These calculated values have been blurred a little, so none is exact.

[approximate HSE06] The metastable transition level above valence band (+1/0) for the (N_O + N_O) complex in monoclinic hafnia is about 2.98 eV.
As for Ar migration by the interstitial mechanism in CaF2 (Fm-3m, fluorite-type, charge 0), the migration barrier (in all three dimensions) with approximate HSE06 comes out at about 1.36 eV.
Approximate HSE06 + SOC predicts the segregation energy from the bulk for Sn for Si in plane 1 (site 2, with 3 Ti and 3 Si as neighbours) at a contact of amorphous Ti0.50Si0.50 on Si, sample 23 to be about 0.10 eV.
For the binding energy (positive if they attract) (between neutral defects) of P on Si's site next to a vacancy of O in ZrSiO4 (I41/amd), approximate HSE06 yields about 1.8 eV.
The table lists the approximate HSE06 binding energy (positive if they attract) (Fermi level at the conduction band's bottom) for the (V_Ga + In_Ga) complex in ZB gallium(III) arsenide (remark: In_Ga–v_Ga can rearrange into a lower defect; v_Ga can rearrange into a lower defect) as about 0.31 eV.
If approximate HSE06 is used for the (Mo_In + Hf_In) complex in bixbyite indium(III) oxide (remark: Hf_In–Mo_In(+4) may not be converged), the resulting transition level below conduction band (+4/+3) is 0.77 eV.
In the case of the Al host with Ca solute at T = 550 K, the free energy of segregation to grain boundaries from approximate r2SCAN is -0.89 eV.
Note that the approximate r2SCAN+rVV10 with HSE06 band edges valence offset (film less substrate) for the Ag₃PO₄(100) [P-43n]/ZrO₂(001) [P4₂/nmc] heterointerface is 1.39 eV.
